Rough figures, taken from calculations and perturbed at random.

Note that the approximate HSE06 migration barrier along [0 1 0] for Alᵢ migration in orthorhombic YF₃ (q=+1) is about 1.1 eV.
In the case of InₓAl₁₋ₓAs (x = 0.5625)/In₀.₂₅Al₀.₇₅As₀.₇₅Sb₀.₂₅, (001) orientation, at the in-plane lattice constant of InP, the E_c(In₀.₂₅Al₀.₇₅As₀.₇₅Sb₀.₂₅) - E_c(In₀.₅₆₂₅Al₀.₄₃₇₅As) from approximate HSE06 + spin-orbit coupling is 0.3 eV.
Applied to WSSe on HfSe2 (remark: this method failed a lab check: barrier for holes), approximate r²SCAN+rVV10 with HSE06 band edges gives the E_v(HfSe₂) - E_v(WSSe) as about -0.61 eV.
Evaluating the E_c(Al₀.₇₅Ga₀.₂₅As₀.₆₈₇₅P₀.₃₁₂₅) - E_c(In₀.₅₆₂₅Ga₀.₄₃₇₅As₀.₁₂₅P₀.₈₇₅) for In₀.₅₆₂₅Ga₀.₄₃₇₅As₀.₁₂₅P₀.₈₇₅/Al₀.₇₅Ga₀.₂₅As₀.₆₈₇₅P₀.₃₁₂₅, (110) orientation, at the in-plane lattice constant of GaAs with approximate HSE06 + spin-orbit coupling gives 0.22 eV.
Next is an aluminum substitutional on zinc adjacent to a sodium substitutional on zinc in wurtzite ZnO (remark: a level of Na_Zn may be missing), where approximate HSE06 puts the association energy (neutral pair from neutral constituents, > 0 is attractive) at 3.1 eV.
When interstitial Sb in the amorphous film of an a-Ti₀.₅₀Si₀.₅₀/Si contact (site 1, 4 Ti and 5 Si neighbors, sample 23) is treated with approximate r²SCAN (VASP, relaxed), the ΔΦ_Bn is about -0.05 eV.
The approximate r²SCAN+rVV10 with HSE06 band edges E_v(PtTeS) - E_v(HfSSe) for a vertical HfSSe/PtTeS heterostructure of monolayers (remark: this method failed a lab check: barrier for holes) is about -0.05 eV.
According to approximate HSE06, the metastable acceptor level (0/−) above E_v for hydrogen in an interstitial position in baddeleyite (ZrO₂) equals 3.57 eV.
Approximate HSE06 | an iron substitutional on gallium adjacent to a phosphorus substitutional on nitrogen in wurtzite GaN (P6₃mc, #186) | acceptor level (0/−) below E_c | about 0.71 eV
In this work, the ΔE vs. main interface site (Si site, atomic layer 5 of Si) for N in place of Ge or Si at the interface of Si0.75Ge0.25 on Si(110) (1.19×10¹⁴ per cm²) (remark: another sort of site lies lower; the alloy is an ordered stand-in) at the approximate r²SCAN level is about 0.36 eV.
We consider a carbon substitutional on gallium adjacent to a nitrogen vacancy in wurtzite GaN (P6₃mc, #186) (remark: C_Ga–v_N can rearrange into a lower defect), for which the approximate HSE06 association energy (E_F at the CBM, > 0 is attractive) is 1.7 eV.
If you need the association energy (neutral pair from neutral constituents, > 0 is attractive) for Ge on Ga's site next to interstitial F in wurtzite GaN (P63mc) (remark: F_i can rearrange into a lower defect), approximate HSE06 gives about 2.44 eV.
Based on approximate r²SCAN, the E_seg (relative to bulk AlAs) for Be in place of Al or Ga at the interface of AlAs on GaAs(001) (0.78×10¹⁴ per cm²) is estimated at -0.3 eV.
In the case of an oxygen substitutional on nitrogen adjacent to a silicon substitutional on aluminum in w-AlN, the metastable donor level (+/0) below E_c from approximate HSE06 is about 1.8 eV.
